Compound, Symmetry, Functional, Estimated Eg [eV]
scheelite-type SrCrO4, -, ML-DFT-HSE06, 3.94
Ca2 Ge1 Ir7 Sn1, P1, ML-DFT-HSE06, 0.00
Al1 In7 P8, F-43m, ML-GW (G0W0@r²SCAN), 1.81
La2 O5 S2 Zr2, I4/mmm, ML-DFT-HSE06, 3.21
Al4 As4 Ra1, P-1, ML-DFT-HSE06, 0.79
Cs2 Hf1 Se12 Te3, R-3m, ML-DFT-HSE06, 0.85
As1 Li3 Se3, R3c, ML-DD-r²SCANH with spin-orbit coupling, 2.94
Ca2 Ni9 O13, C2/m, ML-DFT-HSE06, 0.61
Ir3 O31 Os4 Y10, Pnma, ML-DFT-HSE06, 1.34
Cu1 In2 Pt2 Sb1 Zr3, Cm, ML-DFT-HSE06, 0.70
O6 W1 Zn3, Fm-3m, ML-DFT-HSE06, 3.82
Hg3 In6 Se3 Si2 Te12, P-1, an ML model of an optimally tuned hybrid with spin-orbit coupling, 1.51